Neural-network predictions for possibly hypothetical materials (not simulated directly).

We ran ML-r2SCAN+rVV10 with HSE06 band edges on the point defect V_As in Ga5As4P (space group C2221, orthorhombic) (remark: further charges may be stable) and found that its acceptor level (0/-) above E_v is 0.83 eV.